Neural-network predictions (not simulated directly).

According to ML-DFT (r2SCAN), VSb$_2$/6H-SiC(0001) has a specific interface energy γ$_i$ of 1.64 J/m². At the ML-DFT (r2SCAN) level, BaPt/a-HfO$_2$, with 2 O/nm² at the interface (remark: a learned potential made the glass) shows an unrelaxed work of separation of 2.38 J/m². At the ML-DFT (r2SCAN) level, orthorhombic Mo$_2$Zn$_3$N$_4$ (space group Immm) shows a bulk modulus K of 203 GPa. At the ML model of a dielectric-dependent hybrid with spin–orbit coupling level, the SrHf$_x$Ti$_{1-x}$O$_3$ (x = 0.75)–NaTaO$_3$ heterointerface on a (001) SrSnO$_3$ substrate (remark: this method failed a lab check) shows a barrier height for holes going from the first layer to the second layer of -0.22 eV.